Machine-learning estimates, not calculations

Task: estimate the estimated r²SCAN+rVV10 result for SrPd2(100) grown on Hf(0001).
Answer: work of separation (WoS) 3.4 J/m^2

Task: estimate the estimated r²SCAN+rVV10 result for Pnma YF3(111) on Cmce P(010).
Answer: work of separation (WoS) 0.29 J/m^2

Q: What does estimated r²SCAN+rVV10 give for PbBrF(001) grown on Bi2Se3(0001)?
A: The work of separation (WoS) is 0.18 J/m^2.

Task: estimate the estimated r²SCAN+rVV10 result for Ir3Si(001) grown on Sr4As2O(001) (remark: this method failed a lab check: work of separation).
Answer: work of separation (WoS) 1.99 J/m^2

Task: estimate the estimated r²SCAN+rVV10 result for NdZn(111) grown on Sn(101).
Answer: work of separation (WoS) 2.1 J/m^2

Task: estimate the estimated r²SCAN+rVV10 result for Pa-3 PdAs2(110) on I-42d CdSnP2(110) (remark: this method failed a lab check: work of separation).
Answer: work of separation (WoS) 1.33 J/m^2

Q: What does estimated r²SCAN+rVV10 give for rhombohedral Al2O3(01-12) grown on InNbO4(010)?
A: The work of separation (WoS) is 2.28 J/m^2.

Q: What does estimated r²SCAN+rVV10 give for TaAs2(20-1) grown on CaCd2Sb2(10-11) (remark: this method failed a lab check: work of separation)?
A: The work of separation (WoS) is 0.83 J/m^2.

Task: estimate the estimated r²SCAN+rVV10 result for Cmcm NaAlF4(010) on Fm-3m Mg2Ge(110).
Answer: work of separation (WoS) 0.28 J/m^2

Q: What does estimated r²SCAN+rVV10 give for InF3(11-20) grown on WSe2(0001)?
A: The work of separation (WoS) is 0.33 J/m^2.

Q: What does estimated r²SCAN+rVV10 give for Cmmm Nb5B6(010) on Pnma PbBr2(100) (remark: this method failed a lab check: work of separation)?
A: The work of separation (WoS) is 1.61 J/m^2.

Task: estimate the estimated r²SCAN+rVV10 result for hexagonal CdS(10-10) grown on Bi2OS2(001).
Answer: work of separation (WoS) 0.41 J/m^2

Task: estimate the estimated r²SCAN+rVV10 result for HfTe2(0001) grown on Ag2BaS2(0001) (remark: this method failed a lab check: work of separation).
Answer: work of separation (WoS) 0.53 J/m^2

Q: What does estimated r²SCAN+rVV10 give for Immm RbO(001) on F-43m LiAlSi(110)?
A: The work of separation (WoS) is 0.29 J/m^2.

Task: estimate the estimated r²SCAN+rVV10 result for PtSi(101) grown on Mg2Sn(111) (remark: this method failed a lab check: work of separation).
Answer: work of separation (WoS) 1.74 J/m^2

Task: estimate the estimated r²SCAN+rVV10 result for La2TiO5(001) grown on cubic ZnS(100).
Answer: work of separation (WoS) 1.3 J/m^2

Task: estimate the estimated r²SCAN+rVV10 result for FeRh(110) grown on Be2C(111) (remark: this method failed a lab check: work of separation).
Answer: work of separation (WoS) 2.13 J/m^2

Q: What does estimated r²SCAN+rVV10 give for NdSe(100) grown on Ni3Se2(10-11)?
A: The work of separation (WoS) is 1.65 J/m^2.

Q: What does estimated r²SCAN+rVV10 give for Ni3P(101) grown on Bi(01-12)?
A: The work of separation (WoS) is 1.76 J/m^2.

Q: What does estimated r²SCAN+rVV10 give for Pm-3m TiIr3(111) on P213 CoSi(111)?
A: The work of separation (WoS) is 4.45 J/m^2.

Q: What does estimated r²SCAN+rVV10 give for YNi2(110) grown on LiGa(110)?
A: The work of separation (WoS) is 2.66 J/m^2.

Task: estimate the estimated r²SCAN+rVV10 result for PmPo(100) grown on NaH(100) (remark: this method failed a lab check: work of separation).
Answer: work of separation (WoS) 0.55 J/m^2

Q: What does estimated r²SCAN+rVV10 give for TiO2(100) (P4_2/mnm) grown on PdS2(001)?
A: The work of separation (WoS) is 0.26 J/m^2.

Task: estimate the estimated r²SCAN+rVV10 result for a film of Mo(110) on GaN(10−10) (wurtzite type) (remark: this method failed its lab check).
Answer: interfacial cleavage energy 3.06 J/m^2

Q: What does estimated r²SCAN+rVV10 give for Fe3Al(100) grown on PtGe(001)?
A: The work of separation (WoS) is 3.44 J/m^2.

Task: estimate the estimated r²SCAN+rVV10 result for Bi2Sn2O7(110) grown on CaPtO3(110).
Answer: work of separation (WoS) 1.16 J/m^2

Q: What does estimated r²SCAN+rVV10 give for a film of TiN(001) on LiYF4(112) (scheelite type) (remark: this method failed a lab check: a work of adhesion's change between two substrates)?
A: The interfacial cleavage energy is 1.02 J/m^2.

Task: estimate the estimated r²SCAN+rVV10 result for PtIn2(111) grown on V3B2(110).
Answer: work of separation (WoS) 2.97 J/m^2

Task: estimate the estimated r²SCAN+rVV10 result for Bi(0001) on Ru-ended RuSi(111) (caesium chloride structure) (remark: this method has passed no lab check, and failed one on pairs that react).
Answer: interfacial cleavage energy 1.89 J/m^2

Task: estimate the estimated r²SCAN+rVV10 result for CdSnP2(110) grown on ZnSnAs2(110).
Answer: work of separation (WoS) 1.59 J/m^2

Q: What does estimated r²SCAN+rVV10 give for Ir2P(100) grown on MnPt(101)?
A: The work of separation (WoS) is 4.67 J/m^2.

Q: What does estimated r²SCAN+rVV10 give for Fddd InOF(101) on Fd-3m ZnRh2O4(110)?
A: The work of separation (WoS) is 2.22 J/m^2.